Estimates, from a fitted model

# ML-estimated band gap energy [eV]; ML-estimated shear modulus μ [GPa]; ML-estimated thermal expansion coefficient [10⁻⁶ K⁻¹]; ML-estimated thermal conductivity λ [W/(m K)]
Bi2Ni3Tl3Br15 is 2.04 7.9 25 0.43
In8S0.49Te14.51 is 0.97 12 15 0.59
CrPS2.4O1.6 is 1.93 25 11 4.8
Tl2.97Ag0.03BS3 is 1.82 8 20 0.55
LiBiSi2O6 (C2/c) is 4.24 44 10 2.1
BiInBa2Te5 is 1.18 16 16 0.47
LiAsH2O2 is 4.64 10 24 1.9
Sr1.27Eu0.73GeSe4 is 2.04 18 14 0.9
Cr4CoS7 is 0.70 44 11 3.3
Gd1.6Y0.4O3 is 5.52 61 9 4.5
Gd1.4La0.6Br3 is 0.83 14 21 0.9
CdBiBr0.9I0.1O2 is 2.76 21 15 1.0
MgWS4 is 2.05 20 13 2.6
CoRb4Sb2Cl12 is 2.25 8 31 0.46
La2SnS5 is 1.50 35 14 1.3
Sr8.007Sn0.04Ge2.003Bi7.949Se24 is 0.71 20 16 0.47
Cs2Si3As2Se10 is 2.04 9 23 0.65
Nb3LuO9 is 3.65 73 7.2 1.8
CdLiPSe4 is 2.46 14 13 1.3
Na0.07K0.93AsSe2 is 1.87 9 31 0.8
In0.95Ga0.05As is 0.45 29 5.3 11
Cu3S2ICl is 1.60 15 17 0.8
Sb1.9As0.1O5 is 3.56 73 6.3 9
SrSi2O5 is 6.92 58 10 2.8
YbV2FeO8 is 2.55 45 4.8 2.8
AlAs0.76Sb0.24 (F-43m) is 1.76 39 4.3 24
La5As2I3S9 is 2.51 20 15 0.8
Cu1.9Co0.1O (Pn-3m) is 2.35 11 0.9 4.1
Ag1.6H0.4CrO4 is 1.81 13 18 0.9
Ti3Mn2PbO10 is 2.02 80 7.4 1.9
Cd0.2Hg0.8S is 1.17 16 5.4 0.9
WZrRb2O6 is 3.43 80 7.9 3.9